Within ML-r²SCAN with HSE06's shift, a-Te21.9La8.7Ge4.2O65.2 (remark: a learned potential made the glass; this method failed a lab check) is found to have a predicted Tauc band gap of 3.83 eV. Ba3GeS in R-3c was studied in ML-r²SCAN+rVV10, where its predicted bandgap energy equals 0.17 eV.